amorphous Te54Ni37Hf9; ML-r2SCAN (remark: a learned potential made the glass; the modulus is about 15% above a fully relaxed glass's); modulus of elasticity: 36 GPa
a-Al–Si–Ge–O (26 at.% Al, 8.3 at.% Si, 3.4 at.% Ge and 62.3 at.% O); ML-r2SCAN+rVV10 (remark: a learned potential made the glass); modulus of elasticity: 125 GPa
a-GeSbSe (atomic ratio Ge:Sb:Se = 46:8:46); ML-r2SCAN+rVV10 (remark: a learned potential made the glass); modulus of elasticity: 32 GPa
a-Si–Mg–O–N (32.6 at.% Si, 5.3 at.% Mg, 45.3 at.% O and 16.8 at.% N); ML-r2SCAN+rVV10 (remark: a learned potential made the glass); modulus of elasticity: 114 GPa
a-NbGeSe (atomic ratio Nb:Ge:Se = 11:59:30); ML-r2SCAN+rVV10 (remark: a learned potential made the glass); modulus of elasticity: 57 GPa
a-Te–Nb–O–N (18.1 at.% Te, 14.2 at.% Nb, 59.6 at.% O and 8.1 at.% N); ML-r2SCAN+rVV10 (remark: a learned potential made the glass); modulus of elasticity: 59 GPa
amorphous Sn63Si31Ti6 oxide; ML-r2SCAN+rVV10 (remark: a learned potential made the glass); modulus of elasticity: 96 GPa
a-InGePSe (atomic ratio In:Ge:P:Se = 3:13:8:76); ML-r2SCAN+rVV10 (remark: a learned potential made the glass); modulus of elasticity: 15 GPa